ML-r2SCAN meta-GGA predicts that Ta3Mg (Pm-3n, #223) has a phonon free energy at 50 K of 28.6 meV/atom. ML-r2SCAN meta-GGA predicts that Ni2Ge (Pnma, #62) has a phonon free energy at 50 K of 33.2 meV/atom. ML-r2SCAN meta-GGA predicts that Ac3Au3Sb4 (I-43d) has a phonon free energy at 50 K of 15.2 meV/atom. ML-r2SCAN meta-GGA gives AgRhGeS4 (Imma) a phonon free energy at 50 K of 42.5 meV/atom. ML-r2SCAN meta-GGA gives SbCu2 (Fddd, #70) a phonon free energy at 50 K of 22.2 meV/atom. ML-r2SCAN meta-GGA gives Zr3CoAl9Ge5 (P-62m, #189) a phonon free energy at 50 K of 39.3 meV/atom. ML-r2SCAN+U predicts that TiIn(BO3)2 (P-1) has a phonon free energy at 50 K of 99.3 meV/atom. ML-r2SCAN meta-GGA predicts that CaCdGe2O6 (C2/c, #15) has a phonon free energy at 50 K of 67.6 meV/atom. ML-r2SCAN meta-GGA predicts that Ca7Co2Sb2P (Pm, #6) has a phonon free energy at 50 K of 27.1 meV/atom. ML-r2SCAN meta-GGA predicts that CuSb6PdPb10 (P6_3/mcm, #193) has a phonon free energy at 50 K of 11.0 meV/atom. ML-r2SCAN meta-GGA predicts that SnMo2O8 (P2_13, #198) has a phonon free energy at 50 K of 72.3 meV/atom. ML-r2SCAN+U gives Ag4Ni3O8 (C2/m, #12) a phonon free energy at 50 K of 61.6 meV/atom.